Surrogate-model predictions

monoclinic ZrO$_{2}$ [No. 14], pair made of chlorine on the oxygen site and tin on the zirconium site (Cl$_{O}$–Sn$_{Zr}$) by estimated HSE06 => binding energy (positive if they attract) (Cl_O(+1) + Sn_Zr(-2) → Cl_O–Sn_Zr(-1)) 0.87 eV
tetragonal SrTiO3 [I4/mcm], Ga on O's site next to Ta on Sr's site by estimated HSE06 (remark: shallow levels aren't counted) => transition level above valence band (+1/0) 3.03 eV
h-BN, pair made of tantalum on the boron site and a boron self-interstitial (Ta$_{B}$–B$_{i}$) by ML-estimated HSE06 => binding energy (positive if they attract) (Ta_B(+2) + B_i(+1) → Ta_B–B_i(+3)) -0.89 eV
diamond-cubic Ge [No. 227], pair made of a substitutional zinc dopant and a substitutional zinc dopant (Zn$_{Ge}$–Zn$_{Ge}$) by ML-HSE06 (remark: shallow levels aren't counted) => transition level above valence band (-3/-4) 0.7 eV